# ML estimates for known or invented materials (not first-principles results)

When the junction between β-Al1.25Ga0.75O3 and β-Al0.5In0.25Ga1.25O3 grown on β-Ga2O3(010) is calculated with an ML model of a dielectric-dependent hybrid + SOC (remark: this method failed a lab check), the hole barrier from β-Al1.25Ga0.75O3 into β-Al0.5In0.25Ga1.25O3 is -0.2 eV.
We ran ML-r2SCAN meta-GGA on tetragonal Sc2MgPd2 [P4/mbm, no. 127] and found that its bulk modulus K is 94 GPa.
When CaGaAlTe4 [I-4] is calculated with ML-r²SCAN+rVV10, the ΔHf is -0.8 eV/atom.
We ran ML-r²SCAN and HSE06 on orthorhombic Gd(SeO3)Cl [Pnma, no. 62] and found that its static dielectric constant is 8.
We ran ML-r2SCAN meta-GGA on monoclinic Mg2FeAg2 [C2/m, no. 12] and found that its predicted band gap is 0.0 eV.
We ran ML-r2SCAN meta-GGA on a (0 0 1)-oriented surface of tetragonal KBaCaH3O [I4mm, no. 107] and found that its valence band maximum below the vacuum level is 3.8 eV.
We ran ML-r2SCAN meta-GGA on non-crystalline Sn–In–Te–Se (20 at.% Sn, 7 at.% In, 12 at.% Te and 61 at.% Se) (remark: a learned potential made the glass) and found that its low-frequency dielectric constant is 18.
When a delafossite PtCoO2(0001) contact to orthorhombic K2SO4(100) is calculated with ML-r²SCAN+rVV10 with HSE06 band edges (remark: this method failed a lab check), the barrier height ΦBn is 2.4 eV.